Estimated by a model fitted to DFT

Crystal; Space group; Case; Theory; Result
cubic Y₂O₃; Ia-3; lithium atom occupying an yttrium lattice site next to a carbon atom occupying an oxygen lattice site; estimated HSE06; pair binding energy (C_O• + Li_Y′′ → (C_O–Li_Y)′, positive means attraction) 1.69 eV
β-Ga₂O₃; C2/m; cobalt at an interstitial site next to a beryllium atom occupying a gallium lattice site; surrogate HSE06; pair binding energy (neutral defects, positive means attraction) 4.03 eV
4H-SiC; -; platinum atom occupying a silicon lattice site next to a gallium atom occupying a carbon lattice site; ML-estimated HSE06; pair binding energy (Fermi level in the middle of the gap, positive means attraction) 1.05 eV
C; Fd-3m; interstitial Ni next to interstitial vanadium (V, which isn't a vacancy); ML-estimated HSE06; pair binding energy (neutral defects, positive means attraction) 2.38 eV
monoclinic HfO₂; -; rhenium atom occupying a hafnium lattice site next to an aluminum atom occupying a hafnium lattice site; ML-HSE06; pair binding energy (Fermi level at the host's own trapped hole's level, positive means attraction) -0.06 eV
zinc blende InP; -; missing phosphorus atom next to an iron atom occupying an indium lattice site; ML-estimated HSE06; pair binding energy (Fe_In× + v_P•• → (Fe_In–v_P)••, positive means attraction) 1.01 eV
bixbyite In₂O₃; -; lithium at an interstitial site next to a magnesium atom occupying an indium lattice site; estimated HSE06; pair binding energy (Mg_In× + Liᵢ• → (Mg_In–Liᵢ)•, positive means attraction) 0.25 eV
zircon-type HfSiO₄; -; missing oxygen atom next to a sodium atom occupying a hafnium lattice site; surrogate HSE06; pair binding energy (Na_Hf′ + v_O•• → (Na_Hf–v_O)•, positive means attraction) 1.81 eV
cubic Sc₂O₃; -; phosphorus atom occupying an oxygen lattice site next to a fluorine atom occupying an oxygen lattice site; surrogate HSE06; pair binding energy (F_O• + P_O′ → (F_O–P_O)×, positive means attraction) 0.59 eV
wurtzite ZnO; P63mc; C on Zn's site next to Mo on Zn's site; ML-estimated HSE06; pair binding energy (C_Zn•• + Mo_Zn••• → (C_Zn–Mo_Zn)•••••, positive means attraction) -1.43 eV
zinc blende ZnS; F-43m; selenium atom occupying a sulfur lattice site next to a silver atom occupying a zinc lattice site; estimated HSE06; pair binding energy (neutral defects, positive means attraction) 0.39 eV
diamond cubic Si; -; substitutional titanium next to substitutional antimony; surrogate HSE06; pair binding energy (Fermi level in the middle of the gap, positive means attraction) 0.18 eV
zinc blende ZnTe; -; carbon atom occupying a zinc lattice site next to a silver atom occupying a zinc lattice site; estimated HSE06; pair binding energy (Fermi level in the middle of the gap, positive means attraction) 0.33 eV
hexagonal GeO₂; -; silicon atom occupying a germanium lattice site next to a carbon atom occupying an oxygen lattice site; ML-estimated HSE06; pair binding energy (C_O′ + Si_Ge× → (C_O–Si_Ge)′, positive means attraction) -0.21 eV
zinc blende GaAs; F-43m; fluorine at an interstitial site next to a lanthanum atom occupying a gallium lattice site; ML-predicted HSE06; pair binding energy (neutral defects, positive means attraction) 0.46 eV
α-quartz SiO2; P3221; F on O's site next to interstitial Li; ML-HSE06; pair binding energy (F_O′ + Liᵢ′ → (F_O–Liᵢ)′′, positive means attraction) -0.03 eV
ZnGaInO₄; P2/m; tantalum atom occupying a gallium lattice site next to a scandium atom occupying a zinc lattice site, long-range-ordered alloy; surrogate HSE06; pair binding energy (Sc_Zn• + Ta_Ga•• → (Sc_Zn–Ta_Ga)•••, positive means attraction) -0.45 eV
cubic AlAs; -; iron at an interstitial site next to a sulfur atom occupying an arsenic lattice site; estimated HSE06; pair binding energy (Fermi level in the middle of the gap, positive means attraction) 0.13 eV
2H-WSe2; P63/mmc; Mo on W's site next to Ta on W's site; ML-HSE06; pair binding energy (Fermi level in the middle of the gap, positive means attraction) -0.16 eV
α-CaF₂; -; fluorine self-interstitial next to a cadmium atom occupying a calcium lattice site; ML-predicted HSE06; pair binding energy (Cd_Ca′′ + Fᵢ′ → (Cd_Ca–Fᵢ)′′′, positive means attraction) -0.55 eV
MgO; Fm-3m; Cu on Mg's site next to a vacancy of Mg; estimated HSE06; pair binding energy (Cu_Mg× + v_Mg′′ → (Cu_Mg–v_Mg)′′, positive means attraction) 0.29 eV
Si2N2O; Cmc21; C on O's site next to Mg on Si's site; ML-estimated HSE06; pair binding energy (C_O′ + Mg_Si′′ → (C_O–Mg_Si)′′′, positive means attraction) -1.95 eV
α-Al2O3; R-3c; Si on Al's site next to interstitial Co; ML-HSE06; pair binding energy (neutral defects, positive means attraction) 2.35 eV
cuprite Cu₂O; -; carbon at an interstitial site next to an arsenic atom occupying a copper lattice site; surrogate HSE06; pair binding energy (As_Cu× + Cᵢ× → (As_Cu–Cᵢ)×, positive means attraction) 1.97 eV
romarchite (SnO); -; carbon at an interstitial site next to a silicon atom occupying a tin lattice site; ML-predicted HSE06; pair binding energy (Si_Sn× + Cᵢ•• → (Si_Sn–Cᵢ)••, positive means attraction) 1 eV
α-Ge; -; fluorine at an interstitial site next to substitutional tellurium; ML-predicted HSE06; pair binding energy (Te_Ge•• + Fᵢ′ → (Te_Ge–Fᵢ)•, positive means attraction) 0.79 eV
zinc blende SiGe; -; tin atom occupying a silicon lattice site next to an arsenic atom occupying a silicon lattice site, long-range-ordered alloy; ML-predicted HSE06; pair binding energy (As_Si• + Sn_Si× → (As_Si–Sn_Si)•, positive means attraction) 0.01 eV
beta-Si₃N₄; -; tin atom occupying a silicon lattice site next to a hafnium atom occupying a silicon lattice site; ML-estimated HSE06; pair binding energy (Fermi level at the conduction band minimum, positive means attraction) -1.29 eV
cassiterite (SnO₂); -; lithium at an interstitial site next to a titanium atom occupying a tin lattice site; ML-predicted HSE06; pair binding energy (Ti_Sn× + Liᵢ• → (Ti_Sn–Liᵢ)•, positive means attraction) 0.2 eV
CuAu-type GaInAs₂; -; tin atom occupying an indium lattice site next to an aluminum atom occupying an indium lattice site, long-range-ordered alloy; ML-predicted HSE06; pair binding energy (neutral defects, positive means attraction) -0.05 eV
2H-WS₂; P6₃/mmc; yttrium atom occupying a tungsten lattice site next to a sodium atom occupying a tungsten lattice site; ML-HSE06; pair binding energy (Na_W′ + Y_W× → (Na_W–Y_W)′, positive means attraction) 1.47 eV
rhombohedral LaAlO3; R-3c; C on La's site next to Mg on La's site; surrogate HSE06; pair binding energy (neutral defects, positive means attraction) 4.06 eV